Q: What does ML-hybrid DFT (HSE06) give for KNpN2 (Pbca, no. 61)?
A: The predicted Eg is 2.00 eV.

Q: What does ML-r2SCAN+rVV10 give for the AgMg(110)–calcium hexaboride-structured lanthanum hexaboride (111) interface (remark: this method failed a lab check)?
A: The ideal work of separation (W_sep) is 1.37 J m-2.

Task: estimate the ML-r2SCAN+rVV10 result for the hafnium(0001)–X2 oxyorthosilicate-structured yttrium orthosilicate (001) interface (remark: this method failed a lab check).
Answer: ideal work of separation (W_sep) 1.65 J m-2

Task: estimate the ML-DFT (r2SCAN) result for YRh2Al10 (Cmcm).
Answer: shear modulus 76 GPa

Task: estimate the ML-r2SCAN+rVV10 result for Zn3Fe2In4Se12 (I-42m, no. 121).
Answer: bulk elastic modulus 40.2 GPa

Q: What does ML-DFT (r2SCAN) give for Ti3Pt on an a-HfO2 substrate (remark: a learned potential made the glass)?
A: The unrelaxed Wad is 3.73 J m-2.

Task: estimate the ML-DFT (r2SCAN) result for a neutral Te vacancy in Sr2Bi2Te5 (Ima2) (Te-rich).
Answer: defect formation energy 1.55 eV

Q: What does ML-r2SCAN+rVV10 give for the ruthenium(0001) [P6_3/mmc]/calcium fluoride (111) [Fm-3m] interface, coincidence cell 3 (remark: this method failed a lab check)?
A: The separation work is 0.55 J m-2.

Q: What does ML-DFT (r2SCAN) give for the Ag4Cd3Ge(011) surface (Pmma, no. 51)?
A: The γ_surf is 0.69 J m-2.

Task: estimate the ML-r2SCAN with HSE06 band edges result for C replacing O (CO) in TiO2 (C2/m, no. 12) (under the most favorable growth conditions for the defect) (remark: further charges may be stable).
Answer: defect formation energy E^f for a mid-gap Fermi level 2.05 eV

Task: estimate the ML-r2SCAN with HSE06 band edges result for an O vacancy defect (VO) in Ca3Al3Ge2SbO14 (P321, no. 150) (under the most favorable growth conditions for the defect) (remark: further charges may be stable).
Answer: defect formation energy E^f for a mid-gap Fermi level 1.39 eV

Task: estimate the ML-r2SCAN+rVV10 result for amorphous Pb53Te21Se26 (remark: a learned potential made the glass).
Answer: ΔE_form -0.31 eV/atom